Surrogate-model predictions

{"compound": "monoclinic HfO2", "space_group": "P21/c", "system": "B replacing a Hf atom paired with Mg replacing a Hf atom", "method": "ML-estimated HSE06", "remark": "shallow levels aren't counted", "ε(0/-1) referenced to the valence band edge [eV]": 1.11}
{"compound": "β-Ga2O3", "space_group": "C2/m", "system": "vacancy of Ga next to interstitial Li", "method": "ML-predicted HSE06", "binding energy (positive if they attract) (v_Ga(-2) + Li_i(+1) → v_Ga–Li_i(-1)) [eV]": 2.42}
{"compound": "InGaZnO4", "space_group": "P2/m", "system": "complex of P occupying one Ga site and Sc at a site normally held by Zn at nearest-neighbour separation, an ordered alloy", "method": "ML-HSE06", "E_B (neutral) [eV]": 0.25}
{"compound": "zinc-blende GaAs", "system": "Lu occupying one Ga site as a nearest neighbour of a single N atom replacing As", "method": "surrogate HSE06", "binding energy of the pair in charge state 0 [eV]": 0.62}
{"compound": "3C-SiC", "space_group": "F-43m", "system": "Cl in place of one Si atom paired with a Nb atom occupying a C site", "method": "ML-estimated HSE06", "charge-neutral pair binding energy [eV]": 2.33}
{"compound": "α-quartz SiO2", "space_group": "P3221", "system": "Ga_Si-Sr_Si complex", "method": "ML-estimated HSE06", "charge-neutral pair binding energy [eV]": 1.95}
{"compound": "wurtzite ZnO", "system": "interstitially diffusing C in charge state -2", "method": "ML-estimated r2SCAN", "rate-limiting migration barrier [eV]": 1.41}
{"compound": "Si2N2O", "space_group": "Cmc21", "system": "H at an interstitial site and the La-on-Si substitution on neighbouring sites", "method": "ML-predicted HSE06", "binding energy with the Fermi level at the valence band's top [eV]": 0.43}